| compound | method | remark | result |
|---|---|---|---|
| P2/c InTaO4(010) on R-3m SrCN2(11-20) | ML-r2SCAN+rVV10 with HSE06 band edges | - | valence-band edge of InTaO4 above that of SrCN2 -1.6 eV |
| Sr3GeO (010) [Pnma]/SnF3 (100) [Fm-3m] interface | ML-r2SCAN+rVV10 with HSE06 band edges | - | valence-band edge of Sr3GeO above that of SnF3 3.6 eV |
| Fd-3m La2Hf2O7(110) on Pnma SnSe(100) | ML-r2SCAN+rVV10 with HSE06 band edges | - | valence-band edge of La2Hf2O7 above that of SnSe -2.8 eV |
| BiPO4 (0001) [P3_121]/Pr2O2S (0001) [P-3m1] interface | ML-r2SCAN+rVV10 with HSE06 band edges | 4f levels left out | valence-band edge of BiPO4 above that of Pr2O2S -1.5 eV |
| PtAs2 (100) [Pa-3]/Rb2S (111) [Fm-3m] interface | ML-r2SCAN+rVV10 with HSE06 band edges | - | valence-band edge of PtAs2 above that of Rb2S 0.0 eV |
| P63mc InN(10-10) on Cmc21 Ge2ON2(100) | ML-r2SCAN+rVV10 with HSE06 band edges | - | valence-band edge of InN above that of Ge2ON2 1.2 eV |
| SrTiO3 (110) [Pm-3m]/Cu3TaSe4 (110) [P-43m] interface | ML-r2SCAN+rVV10 with HSE06 band edges | - | valence-band edge of SrTiO3 above that of Cu3TaSe4 -2.1 eV |
| R-3m NaYS2(0001) on P63/mmc AgCoO2(10-10) | ML-r2SCAN+rVV10 with HSE06 band edges | - | valence-band edge of NaYS2 above that of AgCoO2 1.4 eV |
| SrO2 (001) [I4/mmm]/LaAsTe (101) [Pnma] interface | ML-r2SCAN+rVV10 with HSE06 band edges | - | valence-band edge of SrO2 above that of LaAsTe -2.3 eV |
| P-31m CdAs2O6(10-10) on Pmn21 Cu2CdSiS4(110) | ML-r2SCAN+rVV10 with HSE06 band edges | - | valence-band edge of CdAs2O6 above that of Cu2CdSiS4 -3.5 eV |
| BeO (11-20) [P6_3mc]/YVO4 (100) [I4_1/amd] interface | ML-r2SCAN+rVV10 with HSE06 band edges | - | valence-band edge of BeO above that of YVO4 0.5 eV |
| Pnma Ca2Ge(011) on P63/mmc MoSe2(0001) | ML-r2SCAN+rVV10 with HSE06 band edges | - | valence-band edge of Ca2Ge above that of MoSe2 1.0 eV |